Estimates, from a fitted model

# ML-estimated high-frequency relative permittivity
SrLi$_2$Ti$_4$Cu$_4$O$_{14}$: 5.7
orthorhombic Ag$_3$MoS$_3$N (Pmn2$_1$, #31): 6.4
GeFeF$_6$: 2.08
Na$_{0.95}$Ag$_{0.05}$Cl: 2.30
Tl$_2$ZnCr$_2$Te$_4$S: 11.6
SrCr$_2$Se$_4$: 8.0
RbSc(MoO4)2: 3.24
CaCu$_2$GeS$_4$: 6.2
SrFe$_4$P$_{12}$: 19.4
ScI$_3$: 4.79
LiNiF$_3$: 2.18
rhombohedral CsGdO$_2$ (R-3m, #166): 3.83
PdN$_3$: 7.6
AlGa$_2$P$_3$: 8.5
Rb$_3$Pd$_2$Cl$_7$: 2.84
Si$_2$NiO$_5$: 2.86
Y$_2$GaHSO$_8$: 3.19
Ni$_{1.02}$S$_{0.2}$O$_{1.8}$: 3.92
Ba3Sm6V4Cu3O25: 4.38
GdTlSe$_2$: 8.1
Li$_{0.97}$Cu$_{0.03}$Br: 3.04
Cd0.96Mg0.04O: 5.1
Te$_4$Bi$_2$Ge$_2$S: 29.4
K2In2AgAs3: 9.3
RbGaSe$_2$: 4.47
tetragonal Ba$_2$CuI$_2$O$_2$ (I4/mmm, #139): 4.70
SrFeS2O8: 2.80
Eu$_2$Zn$_3$Sb$_4$S$_{11}$: 7.4
Al$_{0.9}$In$_{0.1}$N: 4.34
CeP$_{12}$Pd$_4$: 17.3
ZnMg$_2$F$_6$: 1.95
LaN$_{0.752}$O$_{0.188}$: 8.7